| formula | symmetry | system | theory | remark | result |
|---|---|---|---|---|---|
| Ag2(SeO3)2(SeO4) | Cmc2_1 | substitutional fluorine impurity at the oxygen site | an ML model of the study of a defect (r2SCAN+rVV10, against HSE06's band edges) | further charges may be stable | energy of formation of the defect with the Fermi energy at the gap centre, in the growth limit that favours it 0.61 eV |
| In2Ga3O7 | C2/m | - | ML-r2SCAN+rVV10 | - | B0 143 GPa |
| lutetium(III) sulfide (Lu2S3) | Fddd | (001) face | ML-r2SCAN | - | surface energy γ 0.65 J/m^2 |
| Si2Ti6C3N4 | P4_332 | - | ML-r2SCAN | - | ΔEf -1.29 eV atom⁻¹ |
| Be3(PO4)2·2H2O | C2/c | - | ML-r2SCAN | without LO-TO splitting | highest optical phonon frequency at Γ 3628 1/cm |
| lithium chromium titanate (LiCrTiO4) | P1 | - | ML-r2SCAN+U | without LO-TO splitting | highest optical phonon frequency at Γ 726 1/cm |
| Al0.5Si0.5O1.5N0.17 on GaN | - | - | ML-r2SCAN with hybrid band edges | a learned potential made the glass; this method failed a lab check | conduction band offset Ec(Al0.5Si0.5O1.5N0.17) − Ec(GaN) 3.38 eV |
| PuMo2O8 | P-3m1 | (0001) surface, from the bulk band edges | ML-r2SCAN+rVV10 | - | ionization energy 8.63 eV |
| BaMg8Zn15S24 | P1 | Al on Zn's site, in the growth that favours it most | ML-r2SCAN+rVV10 with HSE06 band edges | further charges may be stable | formation energy ΔEf with the Fermi level at the center of the bandgap -0.47 eV |
| MgScGaCl6 | P-31c | - | ML-r2SCAN+rVV10 | - | effective mass of electrons 3.8 mₑ |
| MgMnI4 | C2/m | - | ML-HSE06 | - | estimated band gap 3.50 eV |
| PdCoO2/Cd2SeTe(001) | - | - | ML-r2SCAN | - | areal energy density of the interface -1.27 J/m^2 |
| Zr2Pd/4H-SiC(0001) | - | - | ML-r2SCAN with HSE06 band edges | this method failed a lab check | electron Schottky barrier 1.12 eV |
| amorphous titanium tantalum niobium silicon oxide (Ta/(Ti+Ta+Nb+Si) = 0.25, Nb/(Ti+Ta+Nb+Si) = 0.06, Si/(Ti+Ta+Nb+Si) = 0.05) | - | - | ML-r2SCAN | a learned potential made the glass | low-frequency dielectric constant 24.3 |
| Ca6Be7F26 | Immm | (011) face | ML-r2SCAN | - | surface energy γ 0.57 J/m^2 |
| In0.375Al0.625Sb/In0.5Al0.5Sb interface on a (001) GaAs0.3125Sb0.6875 substrate | - | - | ML-HSE06+SOC | this method failed a lab check | valence band offset Ev(In0.375Al0.625Sb) − Ev(In0.5Al0.5Sb) -0.07 eV |
| BaSrNi2O6 | P2_13 | - | ML-HSE06, on the structure from r2SCAN+U | - | ε∞ 5.29 |
| zirconium tungstate (ZrW2O8) | C2/c | - | ML-r2SCAN | - | static εr 13.4 |
| Sr4BeS5 | Immm | (001) surface | ML-r2SCAN | - | ionization energy 4.60 eV |
| TmRu2Ge2 | I4/mmm | (105) surface | ML-r2SCAN | - | work function φ 4.03 eV |
| Rb2GeAs2 | Ibam | - | ML-r2SCAN+rVV10 | - | hole effective mass mh* 1.05 mₑ |
| film of Mo(110) on Co2Si-type Ni2Si(210) | - | - | ML-r2SCAN+rVV10 | this method failed a lab check | work of interfacial separation per unit area 4.59 J/m^2 |
| RbLiMgO2 | C2/m | (10-1) face, from the bulk band edges | ML-HSE06 | - | ionization energy 4.35 eV |
| YBeBO4 | I-4 | - | ML-HSE06 | - | estimated band gap 7.19 eV |
| Pd9In2Sn | P4/mmm | - | ML-r2SCAN | - | unscreened plasma frequency 4.06 eV |
| Zr2PtSi | Amm2 | - | ML-r2SCAN | - | unscreened plasma frequency 3.87 eV |
| Mg3Be2ZnSiTe8 | P-1 | - | ML-r2SCAN+rVV10 | without LO-TO splitting | highest optical phonon frequency at Γ 454 1/cm |
| W5Si3/InGaAs2(110) | - | - | ML-r2SCAN | - | areal energy density of the interface 1.57 J/m^2 |
| Sc3Ni7Pt14 | C2 | - | ML-r2SCAN | - | G-modulus 80 GPa |
| ZrCr6Ge6 | P6/mmm | - | ML-r2SCAN | - | estimated band gap 0.00 eV |
| amorphous gallium silicon zinc germanium oxide (Si/(Ga+Si+Zn+Ge) = 0.29, Zn/(Ga+Si+Zn+Ge) = 0.27, Ge/(Ga+Si+Zn+Ge) = 0.12) | - | - | ML-r2SCAN with HSE06's shift | a learned potential made the glass; this method failed a lab check | estimated optical band gap (Tauc) 3.91 eV |
| ThGeSe4 | P6_3 | - | ML-HSE06 | - | estimated band gap 2.07 eV |